Estimates from a network trained on simulations for real and hypothetical materials

Crystal	Space group	System	Method	Remark	Result
amorphous Ti$_{48}$Co$_{47}$P$_5$	-	-	ML-r2SCAN meta-GGA	a learned potential made the glass	energy of formation from the elements -0.23 eV atom⁻¹
Lu4Hf3Te12	P-1	-	ML-r2SCAN meta-GGA	-	κ$_L$ (avg., isotopically pure, 300 K, r2SCAN-BTE) 1.40 W/m-K
Sr$_2$Sn$_3$O$_8$	C2/m	(31$\bar{1}$)-oriented surface	an ML model of the study of adsorption in HSE06 (starting from r2SCAN's structures)	-	H adsorption energy (HSE06) -0.05 eV
TmAgS$_2$	P$\bar{4}$2$_1$m	(100)-oriented surface	ML-r2SCAN+rVV10	-	surface energy per unit area 0.86 J/m^2
InN	P6$_3$mc	indium self-interstitial	ML-r2SCAN with HSE06 band edges	further charges may be stable	transition level ε(+1/0) measured from the VBM 0.59 eV
GaPO$_4$	Pm	-	ML-r2SCAN meta-GGA	-	ε$_∞$ (r2SCAN) 2.44
TiPt$_5$Si	I4/mmm	-	ML-r2SCAN meta-GGA	-	electron-phonon resistivity at 300 K 15.1 μΩ cm
YInO3/K0.5Na0.5Ta0.75Nb0.25O3 on K0.5Ag0.5TaO3(001)	-	-	an ML model of a dielectric-dependent hybrid + spin-orbit coupling	this method failed a lab check	barrier height for electrons going from YInO$_3$ to K$_{0.5}$Na$_{0.5}$Ta$_{0.75}$Nb$_{0.25}$O$_3$ -1.46 eV